Estimated by a model fitted to DFT

| compound | theory | remark | work of separation W_sep [J/m²] |
|---|---|---|---|
| P-3m1 SrZn2P2(0001) with an Imm2 Cu2GeTe3(101) overlayer | surrogate r2SCAN+rVV10 | this method failed a lab check: work of separation | 1 |
| P4/mmm PdHg(110) with a P63/mmc Ti(0001) overlayer | surrogate r2SCAN+rVV10 | - | 3.5 |
| P4/mmm TiAl(110) on Fm-3m ZrN(100) | surrogate r2SCAN+rVV10 | - | 2 |
| Cmcm BaPdS2(010) on P63/mmc WSe2(0001) | surrogate r2SCAN+rVV10 | - | 0.4 |
| Y(0001)/LaB6(111) stack | surrogate r2SCAN+rVV10 | this method has passed no lab check, and failed one on pairs that react | 2.3 |
| 6H SiC(0001)A with a Pnma CoB(001) overlayer | surrogate r2SCAN+rVV10 | this method failed a lab check: work of separation | 5.4 |
| Ba(110)/Sn-ended CaSnO3(010) stack | surrogate r2SCAN+rVV10 | this method failed a lab check: a work of adhesion's change between two substrates | 3.1 |
| Pm-3m Cu3Au(100) with a P-421c Pd4Se(001) overlayer | surrogate r2SCAN+rVV10 | - | 3.8 |
| Fm-3m Al(110) with a P4/mmm FePt(100) overlayer | surrogate r2SCAN+rVV10 | - | 4.5 |
| P63/mmc Ti2InN(0001) on R-3c Ga2O3(01-12) | surrogate r2SCAN+rVV10 | this method failed a lab check: work of separation | 4.2 |
| P63mc BeO(0001)B with a P63/mmc Zn(10-10) overlayer | surrogate r2SCAN+rVV10 | this method failed a lab check: work of separation | 0.9 |
| Fd-3m ZnGa2O4(100) with a Cmcm CrB(010) overlayer | surrogate r2SCAN+rVV10 | this method failed a lab check: work of separation | 3 |
| Be(0001)/MgB2(10−11) stack | surrogate r2SCAN+rVV10 | this method has passed no lab check, and failed one on pairs that react | 2.6 |
| Cmcm ZrSi(010) with an Im-3m Ta(100) overlayer | surrogate r2SCAN+rVV10 | - | 3.6 |
| Im-3m Nb(110) with a P63/mcm Hf5Ge3(10-10) overlayer | surrogate r2SCAN+rVV10 | - | 4.5 |
| RuAl(110) on RhSi(110) (FeSi structure) | surrogate r2SCAN+rVV10 | this method has passed no lab check, and failed one on pairs that react | 3.6 |
| Fm-3m NaI(100) with a P3121 IrGe4(0001) overlayer | surrogate r2SCAN+rVV10 | this method failed a lab check: work of separation | 0.3 |
| Pm-3n Nb3Sn(111) with a P-6m2 MoC(11-20) overlayer | surrogate r2SCAN+rVV10 | - | 4.1 |
| P63/mmc BN(0001) with a P21/c Ag2SiS3(10-1) overlayer | surrogate r2SCAN+rVV10 | - | 0.2 |
| Fm-3m TaN(100) with an I4/m Ta4N5(100) overlayer | surrogate r2SCAN+rVV10 | - | 2.8 |
| Pbcn V2C(110) with a Pm-3m ScAl3(110) overlayer | surrogate r2SCAN+rVV10 | - | 4.3 |
| R-3m PdCoO2(01-15) with a P63/mmc TaS2(0001) overlayer | surrogate r2SCAN+rVV10 | - | 1.4 |
| P-4m2 InGaAs2(112) [zincblende (110)] with an Im-3m Li(110) overlayer | surrogate r2SCAN+rVV10 | this method failed a lab check: work of separation | 1.7 |
| Fm-3m LuS(100) with a Fm-3m InTe(111) overlayer | surrogate r2SCAN+rVV10 | - | 1.3 |